CuCo$_3$Al$_2$ (#164), (0001)-oriented surface
functional: ML-r²SCAN
work function Φ: 4.5 eV

Mg13Ga18Te39O (P21)
functional: ML-r²SCAN
bulk modulus: 29 GPa